Rough figures, taken from calculations and perturbed at random

We ran approximate HSE06 on N on C's site next to a vacancy of C in 4H-SiC in P63mc and found that its E(+3/+2) − E_VBM is 1.38 eV.
When Ti on the Hf sublattice in the first coordination shell of the O_i defect in monoclinic HfO2 is calculated with approximate HSE06, the fixed-charge binding energy (q = -2) is 0.2 eV.
When a nearest-neighbor pair of W substituting for Hf and Sr replacing a Hf atom in HfZrO4 in Pc (an ordered alloy) is calculated with approximate HSE06 (remark: the host may rearrange around Sr_Hf–W_Hf(+3); the host may rearrange around Sr_Hf(+1)), the binding energy (attraction positive) for Sr_Hf(+1) + W_Hf(+2) → Sr_Hf–W_Hf(+3) is 0.24 eV.